Rough figures, taken from calculations and perturbed at random

{"compound": "α-Al2O3", "space_group": "#167", "system": "titanium–zinc complex (Ti(Al)–Zn(Al))", "method": "approximate HSE06", "binding energy (positive if they attract) (Fermi level at mid-gap) [eV]": 0.83}
{"compound": "HfO4Zr", "space_group": "#7", "system": "lanthanum–vacancy complex (La(Hf)–V(O)), ordered alloy structure", "method": "approximate HSE06", "transition level below conduction band (+2/+1) [eV]": 5.48}
{"compound": "zinc-blende GeSi", "space_group": "#216", "system": "phosphorus–fluorine complex (P(Ge)–F(i)), ordered alloy structure", "method": "approximate HSE06", "remark": "F_i can rearrange into a lower defect", "binding energy (positive if they attract) (Fermi level at the conduction band's bottom) [eV]": 0.6}
{"compound": "α-quartz SiO2", "space_group": "P3221", "system": "S on O's site next to Zr on Si's site", "method": "approximate HSE06", "transition level above valence band (0/-1) [eV]": 7.25}